Estimates, from a fitted model

ML-estimated shear modulus [GPa]
LuLiO2 62
PNbCr2O8 79
Ag2TlPSe4 10.4
ordered Cs1.5K1.5As 6.6
GdGa6As6 [Immm] 40.1
CaHo2Al2O7 110
rhombohedral PO6 [R-3m, no. 166] 9.6
AlCu2B1.7Pt0.3 78
SrPt0.5Mg1.5 17.7
Bi3ReO8 34.8
orthorhombic Si2V2O [Cmc2_1, no. 36] 90
cubic CuCoInSe3 [F-43m, no. 216] 21.2
Ta9O26 85
ClCoZr [Fm-3m] 38.1
WC4 290
MnZnCu2 41.0
cubic Ga0.8Pd0.2 [Fm-3m, no. 225] 37.6
VAlTi3N 105
YB1.8P0.2C2 97
Ta2Pr3O6 75
Sc0.94Nb0.06Fe2 58
PbRuMn 40.6
Zr0.9Ta0.1C0.967 176
V1.07Se0.3S1.7 29.2